Estimated by a model fitted to DFT

compound	functional	remark	work of separation [J/m²]
rhombohedral PdCoO2(0001) deposited on rhombohedral Sb(0001)	ML-predicted r2SCAN+rVV10	-	2.7
interface between Mg(0001) and WSi2(101)	ML-predicted r2SCAN+rVV10	this method has passed no lab check, and failed one on pairs that react	2.1
Fm-3m HfN(100) on Pm-3n Nb3Ge(100)	ML-predicted r2SCAN+rVV10	-	2.8
full-Heusler Co2FeSi(110) deposited on MgCu2-type YPt2(100)	ML-predicted r2SCAN+rVV10	-	3.5
Cmcm CaTi2O4(021) on P63mc InN(10-10)	ML-predicted r2SCAN+rVV10	this method failed a lab check: work of separation	2.7
Fm-3m Ca(110) on Pnma SrTa2O6(001)	ML-predicted r2SCAN+rVV10	this method failed a lab check: work of separation	1.5
tetragonal TaP(001) deposited on tetragonal ZrSiS(001)	ML-predicted r2SCAN+rVV10	-	2.6
P-3m1 CaO2H2(0001) on Pnma CaH2(001)	ML-predicted r2SCAN+rVV10	-	0.8
cubic Cu3VS4(110) deposited on rhombohedral NdAlO3(11-20)	ML-predicted r2SCAN+rVV10	-	1
interface between Al3Sc(111) and AlF3(10−10)	ML-predicted r2SCAN+rVV10	this method failed a lab check: a work of adhesion's change between two substrates	0.8
orthorhombic Ta3S2(010) deposited on face-centered cubic Pd(110)	ML-predicted r2SCAN+rVV10	-	1.8
Pm-3m CsBr(110) on Fm-3m RbH(100)	ML-predicted r2SCAN+rVV10	-	0.3